CaGe(BO3)2 (R-3) by ML-r2SCAN -> phonon free energy at 298 K 86 meV atom⁻¹